At the ML-r²SCAN+rVV10 level, CsRbBiSbPb2 (P-43m) shows an E<sub>f</sub> of -0.33 eV per atom.

At the ML-r2SCAN level, GdAgPd<sub>2</sub>O<sub>6</sub> (Pmc2<sub>1</sub>) shows an E<sub>f</sub> of -1.28 eV per atom.